Estimates, from a fitted model

Table. ML-estimated band gap [eV].
Cd$_4$GeS$_{5.4}$Te$_{0.6}$Co$_{0.005}$ is 2.33
Tl2CdAu4S4 is 1.63
MoTe$_{1.8}$S$_{0.2}$ [No. 194] is 0.98
Li$_2$SiTeO$_6$ is 5.12
Cu1.85Zn0.66Cd0.4356Be0.0044SnS4.1 is 1.42
Rb2BiO5 is 2.58
InHTe$_2$O$_8$ is 3.15
B$_4$Li$_6$S$_9$ is 3.90
Co$_{0.55}$Zn$_{0.45}$TiO$_3$ [No. 148] is 2.31
Cu$_2$MnK$_2$Se$_4$ is 0.82
Na$_2$Zn$_{0.3}$Mg$_{0.7}$Ge$_2$Se$_6$ is 2.36
W$_4$Pr$_3$O$_{16}$F is 3.78
Cu$_6$K$_2$O$_7$ is 1.32
Te$_8$PdP$_5$ is 0.77
Be$_{0.1}$Zn$_{0.9}$Te [No. 216] is 2.47
Lu0.31Er0.69VO4 is 3.65